1. rhombohedral Ir₃Rb₂Se₂ [R3̄m, no. 166]: ML-r2SCAN absorptive part of the interband relative permittivity at 3 eV 8.0
2. trigonal NiSn₂Te₃ [P3̄m1, no. 164]: ML-r2SCAN+rVV10 absorptive part of the interband relative permittivity at 3 eV 16.7
3. tetragonal Zn₂In₂V [P4/mbm, no. 127]: ML-r2SCAN absorptive part of the interband relative permittivity at 3 eV 18.5
4. monoclinic C₃GaSn [P2₁/m, no. 11]: ML-r2SCAN absorptive part of the interband relative permittivity at 3 eV 6.86
5. monoclinic Y₄GaTeSe₂ [P2/m, no. 10]: ML-r2SCAN+rVV10 absorptive part of the interband relative permittivity at 3 eV 5.85
6. monoclinic Ge₃Bi₂S₂ [C2/m, no. 12]: ML-r2SCAN absorptive part of the interband relative permittivity at 3 eV 18.9
7. orthorhombic BaScAu₁₀ [Pmmm, no. 47]: ML-r2SCAN absorptive part of the interband relative permittivity at 3 eV 9.0
8. rhombohedral Sr₃Pd₇Al₂ [R3̄m, no. 166]: ML-r2SCAN absorptive part of the interband relative permittivity at 3 eV 8.6
9. monoclinic Ba₂CuNi₂ [C2/m, no. 12]: ML-r2SCAN+rVV10 absorptive part of the interband relative permittivity at 3 eV 10.0
10. hexagonal Mg₃Ni₃Ga₂B [P6̄2m, no. 189]: ML-r2SCAN absorptive part of the interband relative permittivity at 3 eV 14.5
11. monoclinic Zn₂NbPd₈ [C2/m, no. 12]: ML-r2SCAN absorptive part of the interband relative permittivity at 3 eV 17.4
12. tetragonal BaScGaAg₃Bi₄ [P4/mmm, no. 123]: ML-r2SCAN+rVV10 absorptive part of the interband relative permittivity at 3 eV 15.8